Estimated by a model fitted to DFT

TiAl(101)/fluorite-structured BaF2(110) by estimated r²SCAN+rVV10 (remark: this method failed a lab check: a work of adhesion's change between two substrates) => interface separation energy 0.63 J m-2
Ti3Se4(10-10) [P63/m]/Ni3C(01-12) [R-3c] by estimated r²SCAN+rVV10 => work of separation per unit area 2.2 J m-2